These calculated values have been blurred a little, so none is exact.

Here the energy relative to the main interface site (in place of Al, in the second atomic layer of Al0.25Ga0.75As) for Mn replacing Al or Ga at the interface of Al₀.₂₅Ga₀.₇₅As grown on GaAs(001) (1.56×10¹⁴ per cm²) is given by approximate r2SCAN as -0.02 eV.
Question: For interstitial Li at the Si₀.₇₅Ge₀.₂₅/Si(110) interface (1.19×10¹⁴ per cm²) (remark: the alloy is an ordered stand-in), what is the energy relative to the main interface site (as an interstitial, in the interior of Si) in approximate r2SCAN? Answer: about 0.1 eV.
For InAs on GaSb(001) with H incorporated interstitially at the interface (1.33×10¹⁴ per cm²), approximate r2SCAN gives the energy relative to the main interface site (as an interstitial, in the interface) as 0.0 eV.
With approximate HSE06, the energy relative to the main interface site (as an interstitial, in the interface) for interstitial F at the GaAs/Ge(001) interface (1.55×10¹⁴ per cm²) is about -0.01 eV.
The energy relative to the main interface site (in place of Si, in the interior of Si0.5Ge0.5) that approximate r2SCAN assigns to substitutional Te on Ge or Si sites at the Si₀.₅Ge₀.₅/Si(001) interface (1.69×10¹⁴ per cm²) (remark: the alloy is an ordered stand-in) is 0.1 eV.
The table lists the approximate r2SCAN energy relative to the main interface site (as an interstitial, in the interface) for In₀.₅Al₀.₅P on In₀.₅Ga₀.₅P(001) with Cu incorporated interstitially at the interface (1.55×10¹⁴ per cm²) as 0.0 eV.
The table lists the approximate r2SCAN energy relative to the main interface site (in place of Ge, in the second atomic layer of Si0.5Ge0.5) for Se in place of Ge or Si at the interface of Si0.5Ge0.5 on Si(110) (1.19×10¹⁴ per cm²) (remark: the alloy is an ordered stand-in) as 0.00 eV.
The table lists the approximate r2SCAN energy relative to the main interface site (in place of Ge, in the third atomic layer of Si0.75Ge0.25) for substitutional Sn on Ge or Si sites at the Si/Si₀.₇₅Ge₀.₂₅(001) heterointerface (1.66×10¹⁴ per cm²) (remark: the alloy is an ordered stand-in) as 0.0 eV.
Approximate HSE06 energy relative to the main interface site (in place of Ga, in the second atomic layer of In0.25Ga0.75As) for Mg replacing Ga or In at the interface of In₀.₂₅Ga₀.₇₅As grown on GaAs(001) (1.56×10¹⁴ per cm²): about -0.02 eV.
This section concerns the Ge/Si(110) heterostructure with an interfacial Ge or Si atom replaced by Zn (1.59×10¹⁴ per cm²), whose energy relative to the main interface site (in place of Si, in the second atomic layer of Si) in approximate r2SCAN is 0.72 eV.
When In₀.₅Al₀.₅As on InP(001) with Cu incorporated interstitially at the interface (1.43×10¹⁴ per cm²) is treated with approximate r2SCAN, the energy relative to the main interface site (as an interstitial, in the interior of InP) is about 0.00 eV.
Approximate HSE06 predicts the energy relative to the main interface site (in place of Ga, in the interior of In0.5Ga0.5As) for Be in place of Ga or In at the interface of In0.5Ga0.5As on InP(001) (1.43×10¹⁴ per cm²) to be 0.07 eV.
Question: For Sc in place of Al or In at the interface of In0.5Al0.5As on InP(001) (1.43×10¹⁴ per cm²), what is the energy relative to the main interface site (in place of Al, in the interior of In0.5Al0.5As) in approximate r2SCAN? Answer: 0.18 eV.
We report the approximate r2SCAN energy relative to the main interface site (in place of Si, in the sixth atomic layer of Si) for substitutional Se on Ge or Si sites at the Si₀.₅Ge₀.₅/Si(001) interface (1.69×10¹⁴ per cm²) (remark: the alloy is an ordered stand-in) as about 0.05 eV.
For In₀.₅Ga₀.₅As on InP(001) with F incorporated interstitially at the interface (1.43×10¹⁴ per cm²), the approximate HSE06 energy relative to the main interface site (as an interstitial, in the interior of In0.5Ga0.5As) is 0.21 eV.
The short answer is that the approximate HSE06 energy relative to the main interface site (in place of Si, in the first atomic layer of Si) for substitutional N on Ge or Si sites at the Si₀.₅Ge₀.₅/Si(110) interface (1.19×10¹⁴ per cm²) (remark: another sort of site lies lower; the alloy is an ordered stand-in) is about -0.02 eV.
